Estimated by a model fitted to DFT

| compound | theory | remark | work of separation [J/m²] |
|---|---|---|---|
| Pbcn FeAl3Si2(110) on Fm-3m Mg2Sn(111) | ML-predicted r²SCAN+rVV10 | this method failed a lab check: work of separation | 1.34 |
| Os(0001)/Ta(100) | ML-predicted r²SCAN+rVV10 | - | 5.48 |
| Y3TaO7(110)/Nd2O3(0001) | ML-predicted r²SCAN+rVV10 | - | 2.2 |
| ZrS(001)/PtS(101) | ML-predicted r²SCAN+rVV10 | this method failed a lab check: work of separation | 1.84 |